ML estimates.

With ML-hybrid DFT (HSE06), we obtain for MoTiF6 [R-3m, rhombohedral] an electronic permittivity of 2.45. With ML-hybrid DFT (HSE06), we obtain for RbBaBr3 [Pnma, orthorhombic] an electronic permittivity of 2.74. Calculations on Na2Tl4Sn2Mo2Se11 [C2/m, monoclinic] with ML-hybrid DFT (HSE06) yield an electronic permittivity of 9.2. With ML-hybrid DFT (HSE06), we obtain for Be3Zn2Ge5N10 [P1] an electronic permittivity of 4.97. With ML-DFT (r2SCAN), we obtain for ordered Li2Mg0.5Zn0.5O2 [C2, monoclinic] an electronic permittivity of 3.03. Calculations on C6H6Li2O6 [C2/m, monoclinic] with ML-DFT (r2SCAN) yield an electronic permittivity of 2.67. Calculations on Ca3FeTiO6 [R-3c, rhombohedral] with ML-r2SCAN+U and HSE06 yield an electronic permittivity of 4.23. Calculations on SnTi3O8 [Cmc21, orthorhombic] with ML-hybrid DFT (HSE06) yield an electronic permittivity of 5.04. Calculations on CaCrF4 [I4/mcm, tetragonal] with ML-hybrid DFT (HSE06) yield an electronic permittivity of 2.29. Calculations on BaSmErS4 [I-4c2, tetragonal] with ML-r2SCAN and r2SCAN+rVV10 yield an electronic permittivity of 6.12. Calculations on ScAlSe3 [Pm, monoclinic] with ML-r2SCAN and r2SCAN+rVV10 yield an electronic permittivity of 6.06. With ML-DFT (r2SCAN), we obtain for SrCu2SnSe4 [Ama2] an electronic permittivity by r2SCAN of 8.7. Calculations on NaZnAl2N3 [P63/mmc] with ML-DFT (r2SCAN) yield an electronic permittivity by r2SCAN of 4.74. Calculations on NiSb3W3Se6I5 [P-1, triclinic] with ML-r2SCAN and r2SCAN+rVV10 yield an electronic permittivity of 10.0. With ML-hybrid DFT (HSE06), we obtain for MgSb2S4 [R-3m, rhombohedral] an electronic permittivity of 9.8. Calculations on C13H23BN2 [P21, monoclinic] with ML-DFT (r2SCAN) yield an electronic permittivity of 2.52. Calculations on ordered K1.5Rb1.5TmV2O8 [P-3m1, trigonal] with ML-DFT (r2SCAN) yield an electronic permittivity of 3.19. With ML-r2SCAN+rVV10 and PBEsol+U, we obtain for KFe2Te3 [P1, triclinic] an electronic permittivity of 10.9. Calculations on Cs2RbTiOF5 [I4mm] with ML-DFT (r2SCAN) yield an electronic permittivity by r2SCAN of 2.37. With ML-DFT (r2SCAN), we obtain for Zn4As2WO12 [C2/c, monoclinic] an electronic permittivity by r2SCAN of 4.25. Calculations on ordered AlZn1.5Hg0.5Cl7 [C2/m, monoclinic] with ML-DFT (r2SCAN) yield an electronic permittivity by r2SCAN of 2.77. Calculations on Ra3CaPdO6 [R-3c, rhombohedral] with ML-DFT (r2SCAN) yield an electronic permittivity of 4.77. Calculations on In2WN4 [P31, trigonal] with ML-hybrid DFT (HSE06) yield an electronic permittivity of 5.85. With ML-r2SCAN and HSE06, we obtain for SrCa2SbN [P4/mmm, tetragonal] an electronic permittivity of 8.0.